Source of all values: a machine-learned model estimating the named method's output, not calculations or measurements. Some random noise has been added.

Method: ML-predicted r2SCAN; property: segregation energy (negative when the best interface site is more stable than a site inside the semiconductor); structure: substitutional selenium on the Si site at the interface that Si(111) forms with MoNi$_4$ (remark: an idealized interface); value: -1.89 eV.
The ML-predicted r2SCAN interface segregation energy for an extra tantalum atom between lattice sites at the buried interface of a-Ga$_{0.9}$Al$_{0.1}$O$_{1.5}$-covered Si(100) (remark: an idealized interface; a learned potential made the glass) is -4.3 eV.
If ML-predicted r2SCAN is used for the V$_3$Sn/Si(110) interface with a single hafnium interstitial (remark: an idealized interface), the resulting interfacial segregation energy (energy at the preferred interface site, taking the semiconductor interior as zero) is about -3.17 eV.
If ML-predicted r2SCAN is used for Be$_5$Au on Si(100) with a single indium atom replacing Si at the interface (remark: an idealized interface), the resulting interfacial segregation energy (energy at the preferred interface site, taking the semiconductor interior as zero) is about -1.61 eV.
Within the ML-predicted r2SCAN approximation, the interface segregation energy (lowest-energy interface site minus semiconductor bulk site) for substitutional selenium in the interfacial region of NiP (relaxed from COD 1537574)/Si(110) (remark: an idealized interface) takes the value -2.2 eV.
Using ML-predicted r2SCAN, we find that the segregation energy (dopant energy at the best interface site minus that inside the semiconductor) for the W_i defect at the Si$_3$Ge(001) face beneath a layer of a-Al$_{0.5}$Ca$_{0.5}$O$_{0.91}$N$_{0.23}$ (remark: an idealized interface; a learned potential made the glass) is -0.67 eV.
The ML-predicted r2SCAN prediction for the segregation energy per dopant atom of hafnium at an interstitial site placed at the ScSi-on-SiGe(110) interface (remark: an idealized interface) is about -3.0 eV.
The ML-predicted r2SCAN value of the bulk-to-interface segregation energy for a single germanium atom replacing Si placed at the LaIr$_5$-on-Si(111) interface (remark: an idealized interface) is -0.1 eV.
Turning to an interstitial gold atom at the ErSi/SiGe(100) interface (remark: an idealized interface), the ML-predicted r2SCAN interface segregation energy (referenced to the dopant inside the semiconductor, negative if the best interface site attracts it) amounts to -3.37 eV.
If you need the segregation energy (final minus initial energy as the dopant leaves the semiconductor interior for the best interface site) for Nb$_3$Ge on Ge(110) with substitutional phosphorus at the interface (remark: an idealized interface), ML-predicted r2SCAN gives about -2.0 eV.
With the ML-predicted r2SCAN functional, the bulk-to-interface transfer energy (dopant energy at the best interface site minus that in the semiconductor) for a single zinc interstitial at an interface site in the a-Sc$_2$O$_3$/Si$_3$Ge(001) stack (remark: an idealized interface; a learned potential made the glass) works out to -1.6 eV.
In the ML-predicted r2SCAN description of gallium occupying one Si site at the Si(100) face beneath a layer of ScNiGa$_2$ (relaxed from COD 1522446) (remark: an idealized interface), the dopant segregation energy is about -1.1 eV.
At the ML-predicted r2SCAN level, the dopant segregation energy (best interface site relative to the semiconductor interior, negative if the interface is preferred) for MoIr$_3$ on SiGe(100) with a single chlorine interstitial at the interface (remark: an idealized interface) is -2.76 eV.
Here the minimum segregation energy (interface minus semiconductor interior, at the most favourable site) for a single iron interstitial at the interface that SiGe(110) forms with TiSi$_2$ (remark: an idealized interface) is given by ML-predicted r2SCAN as -2.5 eV.
The ML-predicted r2SCAN data give the interfacial segregation energy (energy at the preferred interface site, taking the semiconductor interior as zero) for boron on the Si sublattice where Ir meets Si(111) (remark: an idealized interface) as about -0.1 eV.
Here the dopant segregation energy (best interface site relative to the semiconductor interior, negative if the interface is preferred) for an interface between Ru$_2$Si and SiGe(110) containing selenium substituting for Si (remark: an idealized interface) is given by ML-predicted r2SCAN as -2.19 eV.
Result for a single titanium interstitial at the interface of Hf$_5$Ge$_3$ (Mn5Si3 type) on Si(110) (remark: an idealized interface), ML-predicted r2SCAN level, segregation energy (minimum dopant energy over interface sites minus its energy within the semiconductor): -2.2 eV.
